Surrogate-model predictions for real and hypothetical materials (not simulated directly).

ML-DFT (r2SCAN) gives Ca4NiZn3 (Pmm2) a luminous transmittance of a 10 nm thick film of 41.7 %. ML-r2SCAN+rVV10 predicts that Pd(111) on Nb2O5(100) (B-type pentoxide structure) (remark: this method failed a lab check) has a contact angle of 116 degrees. ML-DFT (r2SCAN) predicts that PbHfF6 (R-3) has an ab-plane effective electron mass of 1.03 m₀. ML-DFT (r2SCAN) gives Ta2BN (P4/mmm) a small-sphere absorption in water over the 700–1350 nm range of 3.99 μm²/μm³. ML-DFT (r2SCAN) gives Eu5Os2O12 (C2/m) a vibrational Helmholtz energy A_vib at 298 K of 26 meV/atom. ML-DFT (r2SCAN) gives Sr4Tl15B5O28F12 (P-6m2) a largest energy harvesting figure of merit e31,f²/ε of 0.61 GPa. ML-r2SCAN+rVV10 predicts that Cs7Fe4Se8 (Pbam) has a Poisson's ratio σ of 0.298. ML-r2SCAN+rVV10 predicts that CrV2SeS5 (Cm) has a Fermi-level density of states of 0.275 per eV per atom. ML-r2SCAN+rVV10 gives a-As44Na12Se33Te11 (remark: a learned potential made the glass) a mean bond length ⟨d⟩ of 2.532 Å. ML-DFT (r2SCAN) gives YScAlIrO (P1) an unscreened intraband plasma energy of 2.51 eV. ML-r2SCAN+U gives In2Mn(SbO4)2 (R-3m) a characteristic Debye temperature Θ of 400 K. ML-DFT (r2SCAN) predicts that Mg14ZnNa (P4/mmm) has an average sound speed v_avg of 3.35 km s⁻¹. ML-DFT (r2SCAN) predicts that Sr6La9W10Au5 (P-4m2) has a position of the reflectivity dip of 516 nm. ML-r2SCAN+U predicts that brownmillerite Sr2MnAlO5 has a constant-volume specific heat capacity at 298 K of 0.520 kJ/(kg K). ML-r2SCAN+rVV10 gives Im-3m Mo(111) on P-6m2 InSe(0001) an interface dipole of -1.08 eV. ML-DFT (r2SCAN) predicts that Ca3Mg3Al12Ni47Sn3 (Amm2) has a D(EF) with spin-orbit interaction of 0.66 per eV per atom. ML-DFT (r2SCAN) gives Cs2B3ON3 (P321) a modulus of elasticity of 72 GPa. ML-r2SCAN shifted to the HSE06 gap gives UGaBiO7 (R-3m) an Abbe number Vd of 11.1. ML-DFT (r2SCAN) gives Li14Mo3P3O7 (Cmm2) a net magnetic moment μ of 0.000 Bohr magnetons per atom. ML-r2SCAN+rVV10 predicts that CaNi2As2 (I4/mmm) has a magnitude of the spin polarization at the Fermi level of 4.0 %. ML-DFT (r2SCAN) predicts that La2GeS5 (P21/c) has an elastic tensor component C44 of 32.7 GPa. ML-r2SCAN+SOC gives NaRbY2Cl8 (R32) a spin-orbit-induced spin splitting in the conduction band of 0.3 meV. ML-r2SCAN+rVV10 shifted to the HSE06 gap gives Rb2Al2HfTe6 (C2/m) an ideal solar cell efficiency for a 0.5 μm thick absorber with direct absorption only of 23.2 %. ML-r2SCAN+rVV10 predicts that Cu5S4 (I-42m) has a Poisson's ratio σ of 0.359.